A fitted model's guesses for materials that may not exist (not calculations).

| compound | symmetry | method | average electron effective mass [m_e] |
|---|---|---|---|
| AgBS4O14 | P21/c | ML-DFT (r2SCAN) | 0.70 |
| orthorhombic GdYLuScO6 | No. 69 | ML-DFT (r2SCAN) | 1.75 |
| CsKRa2Sr2Nb6O20 | Cm | ML-DFT (r2SCAN) | 0.61 |
| monoclinic CaMg2O2(AsO4)2 | No. 12 | ML-r2SCAN+U | 5.9 |
| tetragonal CaSnSe2 | No. 141 | ML-DFT (r2SCAN) | 0.169 |
| monoclinic C6H4N4S3 | No. 14 | ML-r2SCAN+rVV10 | 5.0 |
| monoclinic UTe2Br2 | No. 12 | ML-r2SCAN+rVV10 | 2.47 |
| MnNbAsO6 | Cm | ML-r2SCAN+U | 1.30 |
| orthorhombic BaNi(PO4)2 | No. 62 | ML-r2SCAN+U | 3.4 |
| triclinic Na8LiAg7S8 | No. 1 | ML-r2SCAN+rVV10 | 0.34 |
| monoclinic ZnTi(PO4)2 | No. 12 | ML-DFT (r2SCAN) | 4.1 |
| monoclinic La3Mg2TaO9 | No. 14 | ML-DFT (r2SCAN) | 3.0 |